# Neural-network predictions for real and hypothetical materials (not first-principles results)

Compound  Symmetry  Case  Method  Remark  Result
(110)-oriented Si3AsP3 surface  No. 62  -  ML-r²SCAN  -  surface formation energy 0.65 J/m²
Mg2BeGeSe2S2  No. 20  Ru substitutional on Mg  ML-r2SCAN+rVV10 with HSE06 band edges  further charges may be stable  (0/+) level relative to the valence band maximum 0.53 eV
ScAlN2(010) (Pmc21) [wurtzite (10-10)]/beryllium sulfide (110) (F-43m) stack  -  -  ML-r2SCAN+rVV10  this method failed a lab check  work of separation W_sep 1.35 J/m²
Be2SnSiAs4  No. 82  Mg substitutional on Be, growth conditions giving the lowest defect formation energy  ML-r2SCAN with HSE06 band edges  further charges may be stable  E_form (EF at midgap) 0.40 eV